Surrogate-model predictions for known or invented materials (not calculations).

With ML-r²SCAN+rVV10 with HSE06 band edges, we obtain for trigonal Ho2O2Se(0001) deposited on cubic PbTe(111) (remark: 4f levels left out) a valence band lineup (film measured from the substrate) of -0.7 eV.

Calculations on Cmcm InBr(110) on I41/a CaZnF4(112) with ML-r²SCAN+rVV10 with HSE06 band edges yield a valence band lineup (film measured from the substrate) of 5.3 eV.

With ML-r²SCAN+rVV10 with HSE06 band edges, we obtain for tetragonal TeO2(101) deposited on cubic HfO2(111) a valence band lineup (film measured from the substrate) of 0.4 eV.

Calculations on tetragonal ZnSnAs2(110) deposited on cubic FeSi(100) with ML-r²SCAN+rVV10 with HSE06 band edges yield a valence band lineup (film measured from the substrate) of 0.3 eV.

With ML-r²SCAN+rVV10 with HSE06 band edges, we obtain for α-SrTa2O6(100) deposited on rock-salt KF(100) a valence band lineup (film measured from the substrate) of 1.5 eV.

Calculations on cubic CaSe(100) deposited on cubic In2O3(100) with ML-r²SCAN+rVV10 with HSE06 band edges yield a valence band lineup (film measured from the substrate) of 2.2 eV.

With ML-r²SCAN+rVV10 with HSE06 band edges, we obtain for stannite Cu2CdGeTe4(110) deposited on orthorhombic KAs(001) a valence band lineup (film measured from the substrate) of -0.4 eV.

With ML-r²SCAN+rVV10 with HSE06 band edges, we obtain for fluorite ThO2(111) deposited on cubic PbSe(100), coincidence cell 3 a valence band lineup (film measured from the substrate) of -2.7 eV.

With ML-r²SCAN+rVV10 with HSE06 band edges, we obtain for Fm-3m YN(100) on P3221 SiO2(10-11), fit 2 a valence band lineup (film measured from the substrate) of 3.2 eV.

Calculations on orthorhombic Gd3NbO7(111) deposited on tetragonal MgH2(110) with ML-r²SCAN+rVV10 with HSE06 band edges (remark: 4f levels left out) yield a valence band lineup (film measured from the substrate) of -0.8 eV.

With ML-r²SCAN+rVV10 with HSE06 band edges, we obtain for P2/c ZnWO4(010) on P3221 SiO2(10-10), fit 4 a valence band lineup (film measured from the substrate) of -0.1 eV.

With ML-r²SCAN+rVV10 with HSE06 band edges, we obtain for P63/mmc GaSe(0001) on R-3c LaAlO3(01-12) a valence band lineup (film measured from the substrate) of 0.3 eV.

Calculations on monoclinic Te2O5(100) deposited on tetragonal Ba2ZrO4(001) with ML-r²SCAN+rVV10 with HSE06 band edges yield a valence band lineup (film measured from the substrate) of -1.6 eV.

Calculations on monoclinic As2Te3(100) deposited on orthorhombic PbZrO3(001) with ML-r²SCAN+rVV10 with HSE06 band edges yield a valence band lineup (film measured from the substrate) of 0.9 eV.

Calculations on R-3m CuAlO2(01-12) on F-43m GaN(110) with ML-r²SCAN+rVV10 with HSE06 band edges yield a valence band lineup (film measured from the substrate) of 0.7 eV.

With ML-r²SCAN+rVV10 with HSE06 band edges, we obtain for P-3m1 PtS2(0001) on P-421m BaTe3(100) a valence band lineup (film measured from the substrate) of 0.0 eV.

Calculations on F-43m LuNiSb(110) on Fm-3m NaF(100) with ML-r²SCAN+rVV10 with HSE06 band edges yield a valence band lineup (film measured from the substrate) of 7.0 eV.

Calculations on cubic RbI(100) deposited on orthorhombic BaTiO3(100) with ML-r²SCAN+rVV10 with HSE06 band edges yield a valence band lineup (film measured from the substrate) of 1.5 eV.

With ML-r²SCAN+rVV10 with HSE06 band edges, we obtain for cubic SrN2O6(100) deposited on KAuCl3(112) (I4/mmm) a valence band lineup (film measured from the substrate) of -2.7 eV.

Calculations on antifluorite K2Te(111) deposited on cubic C(110) with ML-r²SCAN+rVV10 with HSE06 band edges yield a valence band lineup (film measured from the substrate) of 1.2 eV.

Calculations on R3m KNO3(11-20) on P42/mnm NiF2(100) with ML-r²SCAN+rVV10 with HSE06 band edges yield a valence band lineup (film measured from the substrate) of -0.2 eV.

Calculations on rhombohedral Bi2Se3(0001) deposited on trigonal SrGeTeO6(0001) with ML-r²SCAN+rVV10 with HSE06 band edges yield a valence band lineup (film measured from the substrate) of 0.4 eV.

Calculations on monoclinic LaNbO4(010) deposited on zircon-type YVO4(100) with ML-r²SCAN+rVV10 with HSE06 band edges yield a valence band lineup (film measured from the substrate) of 0.2 eV.

Calculations on P42/mnm MgF2(110) on F-43m ZnS(110) with ML-r²SCAN+rVV10 with HSE06 band edges yield a valence band lineup (film measured from the substrate) of -4.8 eV.